| Crystal | Symmetry | Case | Functional | Remark | Result |
|---|---|---|---|---|---|
| Ba2CuS3 | Immm, #71 | - | ML-HSE06 | - | predicted band gap 0.00 eV |
| amorphous 78SiO2·17.1La2O3·4.9Ta2O5 | - | - | an ML model of a learned potential | - | density 3.88 g/cm³ |
| Ga7Te10 | R32, #155 | Mn at the Ga position | an ML model of the study of a defect (r²SCAN+rVV10, against HSE06's band edges) | further charges may be stable | defect's formation energy in mid-gap, under the growth that favours it 0.22 eV |
| Ca2Hf7O16 | R-3, #148 | Ca diffusion via vacancies, ion charge: 2, path: the easiest | ML-r²SCAN on a learned potential's paths | - | migration barrier 1.35 eV |
| Sc2Nb3PN4 (111) | P4/mbm, #127 | - | ML-r²SCAN | - | adsorption energy of H by r2SCAN -0.76 eV |
| amorphous Fe71Si12B17 | - | - | ML-r²SCAN | a learned potential made the glass; the modulus is about 15% above a fully relaxed glass's | Young's modulus 175 GPa |
| Tl6Se6SO2 (011) | I2_12_12_1, #24 | - | ML-r²SCAN | - | ionization energy 5.31 eV |
| BaMgBiF | P4/nmm, #129 | Zr at the Ba position | an ML model of the study of a defect (r²SCAN+rVV10, against HSE06's band edges) | further charges may be stable | defect's formation energy in mid-gap, under the growth that favours it 1.73 eV |
| Zr4Ta20Cu21Ni3 | Immm | - | ML-r²SCAN | - | bulk modulus 185 GPa |
| amorphous Ga16Si43Se15S26 | - | - | ML-r²SCAN+rVV10 | a learned potential made the glass | density 3.13 g/cm³ |
| Na2YScTe4 | P-3m1 | - | ML-r²SCAN+rVV10 | - | formation energy -1.49 eV per atom |
| Co4O5 | C2 | - | ML-r²SCAN+U | - | formation energy -1.15 eV per atom |